Estimated by a model fitted to DFT

| compound | theory | remark | work of separation W_sep [J/m^2] |
|---|---|---|---|
| Cmcm CrB(111) on Pnma NiSi(001) | ML-predicted r2SCAN+rVV10 | - | 3.67 |
| film of tetragonal AgTaF6(001) on rock-salt NaI(100) | ML-predicted r2SCAN+rVV10 | - | 0.55 |
| film of cubic HfO2(111) on rhombohedral RbHoS2(0001) | ML-predicted r2SCAN+rVV10 | - | 0.21 |
| film of fcc Au(110) on cubic Th3P4(110) | ML-predicted r2SCAN+rVV10 | this method failed a lab check: work of separation | 2.07 |
| film of bcc W(100) on trigonal AgScSe2(10-10) | ML-predicted r2SCAN+rVV10 | this method failed a lab check: work of separation | 2.64 |
| film of cubic K2O(111) on rock-salt KF(100) | ML-predicted r2SCAN+rVV10 | - | 0.27 |
| P6/mmm ThIr5(0001) on Pm-3m MgAu(110) | ML-predicted r2SCAN+rVV10 | - | 3.54 |
| I4/mmm Mn2Au(001) on P-62m Pt2Ge(10-11) | ML-predicted r2SCAN+rVV10 | - | 3.67 |
| film of bcc Mo(110) on tetragonal Pt3Ge(211) | ML-predicted r2SCAN+rVV10 | - | 4.71 |
| P6/mmm ThNi2(0001) on R-3m PtCoO2(0001) | ML-predicted r2SCAN+rVV10 | - | 5.37 |
| P63/mmc Ta2AlC(0001) on I4/mcm Zr2Ni(101) | ML-predicted r2SCAN+rVV10 | - | 4.25 |
| film of hcp Tl(0001) on monoclinic CuAl(11-2) | ML-predicted r2SCAN+rVV10 | - | 1.35 |